Output of a DFT surrogate for materials that may not exist

With ML-r²SCAN, we obtain for Ni3SnGe12 [R-3] a Young's modulus of 112 GPa.